- intermetallic PdMgNi₂Al₃ [I4mm]: ML-r²SCAN rigidity modulus 58 GPa
- ordered Ba₁.₅Ca₁.₅MoN₄ [P2₁2₁2₁]: ML-r²SCAN hole effective mass m_p* 9 m_e
- intermetallic Ho₃Cu₃Bi₄ [I4̄3d], (411)-oriented surface: ML-r²SCAN specific surface energy 1.0 J m⁻²
- As–S glass (18 at.% As and 82 at.% S): ML-r²SCAN+D3 (remark: a learned potential made the glass) estimated band gap excluding tail states 2.3 eV